Estimates from a network trained on simulations for materials that may not exist (not simulated directly)

We ran ML-HSE06 hybrid DFT on K3Ta7O19 in P6_3/m, #176 and found that its predicted energy band gap is 4.48 eV.
We ran ML-HSE06 hybrid DFT on Cs9K3H4Cl2F6 in P2_1/c, #14 and found that its predicted energy band gap is 4.53 eV.
When Cu9(VO4)8 in P-1, #2 is calculated with ML-HSE06 hybrid DFT, the predicted energy band gap is 0.65 eV.
When Ag8TeO6 in Pmn21 is calculated with ML-HSE06 hybrid DFT, the predicted energy band gap is 1.25 eV.
We ran ML-HSE06 hybrid DFT on Hf4CS5 in C2/m, #12 and found that its predicted energy band gap is 0.00 eV.
When FrRb2Er3Cd3Cl18 in P2_12_12_1, #19 is calculated with ML-HSE06 hybrid DFT (remark: 4f levels left out), the predicted energy band gap is 5.46 eV.
We ran ML-HSE06 hybrid DFT on Cs3Ta3O6(BO3)2 in P31m, #157 and found that its predicted energy band gap is 4.52 eV.
When ThVO4Cl in C2/m is calculated with ML-HSE06 hybrid DFT, the predicted energy band gap is 3.86 eV.
We ran ML-HSE06 hybrid DFT on Cs5RuO4F2 in Amm2, #38 and found that its predicted energy band gap is 2.02 eV.
We ran ML-HSE06 hybrid DFT on Ag4IBrCl2 in I-4 and found that its predicted energy band gap is 2.42 eV.
When KScMo2O8 in P3m1, #156 is calculated with ML-HSE06 hybrid DFT, the predicted energy band gap is 5.15 eV.
When Ca2ScAlS5 in Cmc21 is calculated with ML-HSE06 hybrid DFT, the predicted energy band gap is 2.97 eV.
We ran ML-HSE06 hybrid DFT on CaPd(PO4)2 in P-3, #147 and found that its predicted energy band gap is 3.23 eV.
When Hg8Te3SeS4 in P-1 is calculated with ML-G0W0 with spin-orbit coupling, the predicted energy band gap is 0.31 eV.
We ran ML-HSE06 hybrid DFT on Sr2ZnHfS5 in Cmc21 and found that its predicted energy band gap is 1.96 eV.
When Tl2InAcS4 in P2/m, #10 is calculated with ML-HSE06 hybrid DFT, the predicted energy band gap is 1.09 eV.
When C32H20Br4N6NiS4 in P-1 is calculated with ML-HSE06 hybrid DFT, the predicted energy band gap is 2.52 eV.
When Re4As4Se5S6 in R3 is calculated with ML-DD-r2SCANH with spin-orbit coupling, the predicted energy band gap is 1.70 eV.
When PbAg2O4 in I4_1/a, #88 is calculated with ML-evGW0, the predicted energy band gap is 1.03 eV.
When Cs6LaSb3 in Immm, #71 is calculated with ML-HSE06 hybrid DFT, the predicted energy band gap is 1.14 eV.
We ran ML-HSE06+D3 on Hg2AsBr in Pmma and found that its predicted energy band gap is 1.06 eV.
We ran ML-HSE06 hybrid DFT on ErBiMo2O9 in Pnma, #62 (remark: 4f levels left out) and found that its predicted energy band gap is 4.40 eV.
When La2Ir2O7 in Cmc2_1, #36 is calculated with ML-HSE06 hybrid DFT, the predicted energy band gap is 0.23 eV.
We ran ML-DD-r2SCANH with spin-orbit coupling on Sr2Zn2BrF7 in P2_1/m, #11 and found that its predicted energy band gap is 7.79 eV.
When WTeS in Cm, #8 is calculated with ML-HSE06 hybrid DFT, the predicted energy band gap is 1.02 eV.
When Na2V3Br8 in R-3m, #166 is calculated with ML-HSE06 hybrid DFT, the predicted energy band gap is 3.96 eV.
We ran ML-HSE06 hybrid DFT on ScTi4Al3Bi in P4/nmm and found that its predicted energy band gap is 0.00 eV.
When CaEu2SbO6 in Cmmm, #65 is calculated with ML-HSE06 hybrid DFT, the predicted energy band gap is 0.00 eV.
We ran ML-HSE06 hybrid DFT on Ta2ZnCdGaIr4 in R3m and found that its predicted energy band gap is 0.00 eV.
We ran ML-HSE06 hybrid DFT on BaY2Mo6 in Immm, #71 and found that its predicted energy band gap is 0.00 eV.
When BaSr7Fe7NiO28 in P-4m2, #115 is calculated with ML-HSE06 hybrid DFT, the predicted energy band gap is 0.00 eV.
We ran ML-HSE06 hybrid DFT on CsRb2MoO5 in I4/mcm, #140 and found that its predicted energy band gap is 2.43 eV.